## TaAlAs [P4/nmm]
ML-r²SCAN results
elastic tensor component C66: 143 GPa

## BaAg2GaS4 [I-42m]
ML-r²SCAN results
elastic tensor component C66: 31 GPa

## CsV3Se8 [P1]
ML-r²SCAN results
elastic tensor component C66: 11 GPa

## IrSbSi22O48 [C2/m]
ML-r²SCAN results
elastic tensor component C66: 80 GPa

## Mg14ZnNiO16 [Pmmm]
ML-r2SCAN+U results
elastic tensor component C66: 150 GPa

## Cr2H3WSe6O27 [P21/c]
ML-r2SCAN+U+rVV10 results
elastic tensor component C66: 26 GPa

## ordered Mg0.4Cd0.6Se [I-4m2]
ML-r2SCAN+rVV10 and r2SCAN results
elastic tensor component C66: 9 GPa

## ordered Hf0.5Ti0.5Ir2Mg [P4/mmm]
ML-r²SCAN results
elastic tensor component C66: 100 GPa

## Mg2Mn2Fe3Cu2Rh3 [P1]
ML-r²SCAN results
elastic tensor component C66: 77 GPa

## Mn2NiAl3 [P4/mmm]
ML-r²SCAN results
elastic tensor component C66: 95 GPa

## Ir2CuMg5 [I4/mmm]
ML-r²SCAN results
elastic tensor component C66: 64 GPa

## Mn4NiNb3 [Pmmm]
ML-r²SCAN results
elastic tensor component C66: 82 GPa